Estimates for ideal, clean interfaces

cubic HoTe(100)/hexagonal MoP(10-10) was studied in estimated r2SCAN+rVV10, where its W$_{sep}$ equals 1.67 J m-2.

the Ce(001)/WSi$_2$(110) interface was studied in estimated r2SCAN+rVV10 (remark: this method has passed no lab check, and failed one on pairs that react), where its W$_{sep}$ equals 3.08 J m-2.

the Cu(001)/TiO2-terminated SrTiO$_3$(001) interface was studied in estimated r2SCAN+rVV10 (remark: this method failed a lab check: a work of adhesion's change between two substrates), where its W$_{sep}$ equals 1.23 J m-2.

Within estimated r2SCAN+rVV10, orthorhombic NiSi(111)/cubic HoTe(100) is found to have a W$_{sep}$ of 2.01 J m-2.

Within estimated r2SCAN+rVV10, the Sc(0001)/CoSi(110) interface (remark: this method has passed no lab check, and failed one on pairs that react) is found to have a W$_{sep}$ of 3.63 J m-2.

Within estimated r2SCAN+rVV10, Pnma SnSe(100) on R-3m CuGaO2(01-12) is found to have a W$_{sep}$ of 0.51 J m-2.

Within estimated r2SCAN+rVV10, the Ru(0001)/Ti$_2$N(111) interface (remark: this method has passed no lab check, and failed one on pairs that react) is found to have a W$_{sep}$ of 4.02 J m-2.

body-centered tetragonal Pa(110)/cubic CoSi$_2$(111) was studied in estimated r2SCAN+rVV10, where its W$_{sep}$ equals 3.89 J m-2.